K14V7Bi2As7O45 (P31m) by ML-r2SCAN meta-GGA → atomization energy per atom 4.67 eV atom⁻¹
LuRe2O8Br (C2/m) by ML-r2SCAN meta-GGA → atomization energy per atom 5.81 eV atom⁻¹
Mg2Mn2ZnFe2Pd3 (P63/mmc) by ML-r2SCAN meta-GGA → atomization energy per atom 3.54 eV atom⁻¹
Sc4HfZr3C8 (I4/mmm) by ML-r2SCAN meta-GGA → atomization energy per atom 7.05 eV atom⁻¹
FeGa2SeO3 (P1) by ML-r2SCAN meta-GGA → atomization energy per atom 4.49 eV atom⁻¹
Ca3In2 (Immm) by ML-r2SCAN meta-GGA → atomization energy per atom 2.68 eV atom⁻¹
Mg4RhPt (C2/m) by ML-r2SCAN meta-GGA → atomization energy per atom 3.55 eV atom⁻¹
HfAl10Si2Ni15Pd4 (P4mm) by ML-r2SCAN meta-GGA → atomization energy per atom 4.95 eV atom⁻¹
Gd2ICl5 (Pm) by ML-r²SCAN+rVV10 → atomization energy per atom 4.56 eV atom⁻¹
La7MnIn14CoCu21 (Amm2) by ML-r2SCAN meta-GGA → atomization energy per atom 3.72 eV atom⁻¹
LiLaGa4Si4 (P-3m1) by ML-r2SCAN meta-GGA → atomization energy per atom 3.84 eV atom⁻¹
Ca2Pd3P3 (Immm) by ML-r2SCAN meta-GGA → atomization energy per atom 4.34 eV atom⁻¹